Surrogate-model predictions for materials that may not exist

ML-r2SCAN+rVV10 run on Na(110) on AlF3(11−20) (rhombohedral trifluoride structure) (remark: this method failed a lab check) finished: work of separation = 0.48 J/m²
an ML model of a dielectric-dependent hybrid + SOC run on interface of Ca₀.₅Pb₀.₅HfO₃ with Ba₀.₅Pb₀.₅ZrO₃, coherently strained to (001)-oriented LaScO₃ (remark: this method failed a lab check) finished: valence band discontinuity ΔE_v (positive if higher in Ca₀.₅Pb₀.₅HfO₃) = 0.43 eV
ML-r2SCAN+U and HSE06 run on SrUTaO₆ (Cm, no. 8) finished: ε_s = 24.9
ML-r2SCAN+rVV10 run on rutile IrO₂(101)/cubic Ba₃SnO(100) interface (remark: this method failed a lab check) finished: work of separation = 2.56 J/m²